Estimates for ideal, clean interfaces

Q: What does surrogate r2SCAN+rVV10 give for a tetragonal KAlF4(001)/cubic BaO(100) junction?
A: The work of separation W_sep is 0.2 J/m^2.

Q: What does surrogate r2SCAN+rVV10 give for CuPd(110) on top of fluorite-structured CeO2(110) (remark: this method failed a lab check: a work of adhesion's change between two substrates)?
A: The work of separation W_sep is 1.5 J/m^2.

Q: What does surrogate r2SCAN+rVV10 give for a kesterite-type Cu2ZnSnS4(001)/scheelite-type SrZnF4(001) junction?
A: The work of separation W_sep is 0.8 J/m^2.

Q: What does surrogate r2SCAN+rVV10 give for a tetragonal TaP(001)/P-Ti3AlC(110) junction?
A: The work of separation W_sep is 4.9 J/m^2.

Task: estimate the surrogate r2SCAN+rVV10 result for a MgCu2-type HfMo2(110)/cubic Cu3NbS4(110) junction (remark: this method failed a lab check: work of separation).
Answer: work of separation W_sep 3 J/m^2

Task: estimate the surrogate r2SCAN+rVV10 result for a body-centered cubic Nb(110)/cubic Ir(111) junction.
Answer: work of separation W_sep 5.9 J/m^2

Task: estimate the surrogate r2SCAN+rVV10 result for a B2 HoHg(110)/tetragonal Ag2BaGeS4(110) junction (remark: this method failed a lab check: work of separation).
Answer: work of separation W_sep 2 J/m^2

Q: What does surrogate r2SCAN+rVV10 give for a chalcopyrite-type ZnSnSb2(110)/cubic KBr(110) junction?
A: The work of separation W_sep is 0.4 J/m^2.

Q: What does surrogate r2SCAN+rVV10 give for Mg(0001) on top of orthorhombic perovskite-structured YAlO3(010) (remark: this method failed a lab check: a work of adhesion's change between two substrates)?
A: The work of separation W_sep is 2 J/m^2.

Q: What does surrogate r2SCAN+rVV10 give for a hexagonal TiB2(0001)/L12 ThRh3(111) junction?
A: The work of separation W_sep is 5.5 J/m^2.

Q: What does surrogate r2SCAN+rVV10 give for Pm-3m HfRu(111) on I4/mmm Rb2HgO2(101) (remark: this method failed a lab check: work of separation)?
A: The work of separation W_sep is 2 J/m^2.

Task: estimate the surrogate r2SCAN+rVV10 result for a Mn5Si3-type Ti5Si3(10-11)/orthorhombic ScSi(010) junction.
Answer: work of separation W_sep 2.8 J/m^2